Estimated by a model fitted to DFT

| compound | space group | case | functional | result |
|---|---|---|---|---|
| monoclinic HfO2 | - | complex of a bromine atom occupying an oxygen site and a hydrogen interstitial | ML-HSE06 | binding energy associated with Br_O(+1) + H_i(-1) → Br_O–H_i(0) 0.58 eV |
| wurtzite GaN | P63mc | 1NN complex of the Zr-on-Ga substitution with substitutional P on the Ga site | ML-predicted HSE06 | binding energy with the Fermi level at the conduction band's bottom 0.64 eV |
| 4H-SiC | - | Ga-on-C substitution next to a single Pd atom replacing Si | surrogate HSE06 | binding energy of the pair in charge state -1 1.29 eV |
| quartz (SiO2) | P3221 | fluorine replacing an oxygen atom next to a Na_i interstitial | surrogate HSE06 | binding energy (positive if they attract) (Fermi level at the valence band's top) -1.07 eV |